Estimates, from a fitted model

pretty sure the ML-estimated volume per atom of Ba2CuIIn2 is 32 Å³ per atom
The ML-estimated hardness of the hafnium tantalum carbide Hf0.6Ta0.4C0.94 (Fm-3m, no. 225) lies near 23.3 GPa.
fwiw the ML-estimated bulk modulus B of K2SiN2 is 52 GPa
CaMgGe2O6 [C2/c] sample notes — ML-estimated average volume per atom should be 11.7 Å³.
Among its properties, intermetallic LuZn2Co2 has an ML-estimated shear modulus of 45 GPa.
Worth remembering: Zn0.95S0.95Pr0.05P0.05 has an ML-estimated band-gap energy of 3.14 eV.
Nominal ML-estimated band gap of Sm3Al5Te7O2: 2.32 eV
Specification: ML-estimated band gap of the strontium barium silver phosphide Sr0.9Ba0.1Ag1.75P2, 1.6 eV